According to ML-HSE06 + SOC, an In<sub>0.125</sub>Al<sub>0.875</sub>As<sub>0.125</sub>Sb<sub>0.875</sub>/Al<sub>0.9375</sub>Ga<sub>0.0625</sub>As<sub>0.3125</sub>Sb<sub>0.6875</sub> heterostructure, (001) orientation, at the in-plane lattice constant of GaAs (remark: this method failed a lab check) has a valence band offset (In<sub>0.125</sub>Al<sub>0.875</sub>As<sub>0.125</sub>Sb<sub>0.875</sub> relative to Al<sub>0.9375</sub>Ga<sub>0.0625</sub>As<sub>0.3125</sub>Sb<sub>0.6875</sub>) of 0.3 eV.